Machine-learning estimates for real and hypothetical materials (not first-principles results):

| Formula | Symmetry | System | Functional | Remark | Formation energy with Fermi level in mid gap [eV] |
|---|---|---|---|---|---|
| Lu5AlS9 | P-1 | interstitial Lu, in the growth that favours it most | ML-r2SCAN with HSE06 band edges | further charges may be stable | -0.36 |
| Cu2CdSnSe2S2 | C2 | La(Cd), in the growth that favours it most | ML-r2SCAN with HSE06 band edges | further charges may be stable | 1.34 |
| Zn2Te3O8 | C2/c | Li on Zn's site, in the growth that favours it most | ML-r2SCAN with HSE06 band edges | further charges may be stable | -0.03 |
| barium antimonate (BaSb2O6) | P-31m | vanadium incorporated on the antimony sublattice, in the growth that favours it most | ML-r2SCAN with HSE06 band edges | further charges may be stable | 1.28 |
| Ga27As26N | P1 | H(i), in the growth that favours it most | ML-r2SCAN with HSE06 band edges | further charges may be stable | 0.89 |
| Ge3Te4 | P212121 | La on Te's site, in the growth that favours it most | ML-r2SCAN+rVV10 with HSE06 band edges | further charges may be stable | 2.20 |
| inverse perovskite Sr3GeO | Pnma | Rh(Ge), in the growth that favours it most | ML-r2SCAN+rVV10 with HSE06 band edges | further charges may be stable | 1.46 |
| strontium indate (SrIn2O4) | P2_1/m | V(In), in the growth that favours it most | ML-r2SCAN with HSE06 band edges | further charges may be stable | 3.99 |